# Output of a DFT surrogate (not calculations)

ML-HSE06 on a learned potential's paths gives O vacancy (V$_{O}$) diffusion in tin sesquioxide [Pnma] (ion charge: -2, path: the easiest) a migration barrier of 0.66 eV.
ML-HSE06 on a learned potential's paths predicts that Mg vacancy (V$_{Mg}$) diffusion in Mg$_{2}$PO$_{4}$F [C2/c] (ion charge: 2, path: the easiest) has a migration barrier of 1.21 eV.
ML-r2SCAN on a learned potential's paths predicts that Al vacancy (V$_{Al}$) diffusion in Al$_{5}$Fe [P6$_{3}$22] (path: the easiest) has a migration barrier of 0.42 eV.
ML-r2SCAN on a learned potential's paths gives diffusion of interstitial Pd in palladium(II) selenide [P6$_{3}$/mmc] (path: the easiest) a migration barrier of 0.32 eV.
ML-HSE06 on a learned potential's paths predicts that diffusion of interstitial Ca in Ca$_{5}$PN$_{5}$ [Pbcm] (ion charge: 2, path: the easiest) has a migration barrier of 0.48 eV.
ML-r2SCAN+rVV10 on a learned potential's paths gives diffusion of interstitial Te in CuCd$_{8}$CaTe$_{8}$Se$_{2}$ [P$\bar{1}$] (path: the easiest) a migration barrier of 0.39 eV.
ML-HSE06 on a learned potential's paths predicts that O vacancy (V$_{O}$) diffusion in PbSiO$_{4}$ [P$\bar{1}$] (ion charge: -2, path: the easiest) has a migration barrier of 0.82 eV.
ML-HSE06 on a learned potential's paths predicts that O migration by the vacancy mechanism in Sr2CuO3 [Immm] (charge: -2, path: the easiest) has a migration barrier of 1.11 eV.
ML-r2SCAN+rVV10 on a learned potential's paths gives Al vacancy (V$_{Al}$) diffusion in AlInSb$_{2}$ [I$\bar{4}$2d] (ion charge: 3, path: the easiest) a migration barrier of 1.76 eV.
ML-r2SCAN+rVV10 on a learned potential's paths predicts that S migration by the vacancy mechanism in UNpAsS [R3m] (path: the easiest) has a migration barrier of 2.49 eV.
ML-r2SCAN on a learned potential's paths predicts that diffusion of interstitial P in NaCs$_{2}$P$_{3}$O$_{9}$ [P2$_{1}$3] (ion charge: 2, path: the easiest) has a migration barrier of 0.99 eV.
ML-r2SCAN on a learned potential's paths gives N vacancy (V$_{N}$) diffusion in Cu$_{2}$Ti$_{4}$N [Fd$\bar{3}$m] (path: the easiest) a migration barrier of 3.25 eV.
ML-r2SCAN on a learned potential's paths gives diffusion of interstitial Pd in Pd$_{20}$Mo$_{2}$Yb [Fd$\bar{3}$m] (path: the easiest) a migration barrier of 0.45 eV.
ML-r2SCAN on a learned potential's paths gives Al vacancy (V$_{Al}$) diffusion in Ga$_{3}$AlN$_{4}$ [Cm] (ion charge: 3, path: the easiest) a migration barrier of 2.32 eV.
ML-r2SCAN on a learned potential's paths predicts that S vacancy (V$_{S}$) diffusion in NaCl-type dysprosium monosulfide (path: the easiest) has a migration barrier of 2.23 eV.
ML-r2SCAN on a learned potential's paths gives B vacancy (V$_{B}$) diffusion in PdFe$_{2}$B$_{2}$ [Cmmm] (path: the easiest) a migration barrier of 0.76 eV.